Estimates for ideal, clean interfaces

1. Al-terminated Ta₂AlC(0001) (211 MAX type)/AgMg(110) interface: ML-predicted r²SCAN+rVV10 (remark: this method has passed no lab check, and failed one on pairs that react) work of separation (WoS) 2.4 J/m²
2. ZrPtGe(100) covered by TiSi₂(010) [Cmcm]: ML-predicted r²SCAN+rVV10 work of interfacial separation 3.65 J/m²
3. SiO₂(110) [I-42d] covered by tetragonal HfO₂(001): ML-predicted r²SCAN+rVV10 work of interfacial separation 2.72 J/m²
4. NiSi₂(110) covered by ScNi₂(110): ML-predicted r²SCAN+rVV10 work of interfacial separation 3.71 J/m²
5. TaS₃(10-1) covered by PdHg(101): ML-predicted r²SCAN+rVV10 work of interfacial separation 0.63 J/m²
6. F-43m CdS(111)A on P63/mmc InSe(0001): ML-predicted r²SCAN+rVV10 work of interfacial separation 0.34 J/m²
7. MgBe₂N₂(0001) covered by Gd₂BiO₂(103): ML-predicted r²SCAN+rVV10 (remark: this method failed a lab check: work of separation) work of interfacial separation 0.78 J/m²
8. Pd₃Te₂(110) covered by PtSn(10-11): ML-predicted r²SCAN+rVV10 work of interfacial separation 2.19 J/m²
9. TaC(100) covered by Al(111): ML-predicted r²SCAN+rVV10 work of interfacial separation 1.65 J/m²
10. Os(10-11) covered by Cd(0001): ML-predicted r²SCAN+rVV10 work of interfacial separation 2.98 J/m²
11. NiB(010) covered by Mn₅Ge₃(10-10): ML-predicted r²SCAN+rVV10 work of interfacial separation 2.41 J/m²
12. ZrSe₃(001) covered by SrRuO₃(010): ML-predicted r²SCAN+rVV10 (remark: this method failed a lab check: work of separation) work of interfacial separation 0.81 J/m²
13. Sc₄C₃(110) covered by trigonal GeO₂(10-11): ML-predicted r²SCAN+rVV10 work of interfacial separation 3.58 J/m²
14. P63/mmc PtSn(10-10) on Pnma IrSi(010): ML-predicted r²SCAN+rVV10 work of interfacial separation 2.17 J/m²
15. AuSn(0001) covered by LuMg(100): ML-predicted r²SCAN+rVV10 work of interfacial separation 3.78 J/m²
16. PtCoO₂(01-12) covered by Th(110): ML-predicted r²SCAN+rVV10 work of interfacial separation 3.31 J/m²